Surrogate-model predictions

{"formula": "Cmcm Pd3S(110) on I-42d AgAlTe2(110)", "xc": "surrogate r²SCAN+rVV10", "remark": "this method failed a lab check: work of separation", "work of separation [J/m²]": 1.64}
{"formula": "body-centered tetragonal In(101)/cubic BaMoO₃(110) interface", "xc": "surrogate r²SCAN+rVV10", "work of separation [J/m²]": 0.79}
{"formula": "P21/m PbTi3O7(001) on F-43m GaN(111)B", "xc": "surrogate r²SCAN+rVV10", "work of separation [J/m²]": 1.67}
{"formula": "P42/mnm SnO2(101) on P3121 AlPO4(0001)", "xc": "surrogate r²SCAN+rVV10", "work of separation [J/m²]": 2.27}
{"formula": "tetragonal SnO₂(110)/rhombohedral TlBiTe₂(0001) interface", "xc": "surrogate r²SCAN+rVV10", "work of separation [J/m²]": 0.59}
{"formula": "ilmenite-type CaSnO₃(01-12)/chalcopyrite CuBS₂(101) interface", "xc": "surrogate r²SCAN+rVV10", "work of separation [J/m²]": 0.85}
{"formula": "trigonal CaO₂H₂(0001)/trigonal Li₂CeP₂(0001) interface", "xc": "surrogate r²SCAN+rVV10", "work of separation [J/m²]": 0.52}
{"formula": "B2 TbMg(100)/orthorhombic ScGe(111) interface", "xc": "surrogate r²SCAN+rVV10", "work of separation [J/m²]": 2.26}
{"formula": "P6222 TaGe2(0001) on R-3 ZnPdF6(0001)", "xc": "surrogate r²SCAN+rVV10", "remark": "this method failed a lab check: work of separation", "work of separation [J/m²]": 3.41}
{"formula": "CsCl-type NdHg(111)/tetragonal CuGaS₂(103) interface", "xc": "surrogate r²SCAN+rVV10", "remark": "this method failed a lab check: work of separation", "work of separation [J/m²]": 2.25}
{"formula": "cubic YSb(100)/cubic Ti₂C(100) interface", "xc": "surrogate r²SCAN+rVV10", "work of separation [J/m²]": 2.09}
{"formula": "hexagonal Zr₅Si₃(0001)/hexagonal Ti₂AlC(0001) interface", "xc": "surrogate r²SCAN+rVV10", "work of separation [J/m²]": 4.03}
{"formula": "tetragonal Th₂N₂Te(103)/rhombohedral La₂GeI₂(0001) interface", "xc": "surrogate r²SCAN+rVV10", "work of separation [J/m²]": 0.34}
{"formula": "bcc Nb(111)/cubic V₃Sn(111) interface", "xc": "surrogate r²SCAN+rVV10", "work of separation [J/m²]": 4.59}
{"formula": "CrB-type TaB(010)/wurtz-stannite Cu₂CdSiS₄(110) interface", "xc": "surrogate r²SCAN+rVV10", "remark": "this method failed a lab check: work of separation", "work of separation [J/m²]": 2.52}
{"formula": "fcc Pd(100)/rhombohedral IrF₃(10-11) interface", "xc": "surrogate r²SCAN+rVV10", "remark": "this method failed a lab check: work of separation", "work of separation [J/m²]": 1.8}